# Values estimated by a neural network for known or invented materials (not first-principles results)

an ML model of the study of adsorption in HSE06 (starting from r2SCAN's structures) gives AuGaPdZr(010) surface [P2_1/c] a CO adsorption energy (HSE06) of -1.29 eV.
ML-RPBE predicts that FeIn4Ir3(110) surface [P4/mmm] has a DFT-RPBE adsorption energy E_ads of O of 0.36 eV.
ML-RPBE predicts that CrNi6Pt2(100) surface [C2/m] has a ΔE_OH* (RPBE) of -0.21 eV.
ML-r²SCAN gives the (221) surface of LaCo5Si3 [Cmcm] a r2SCAN-calculated adsorption energy E_ads for CO of -2.39 eV.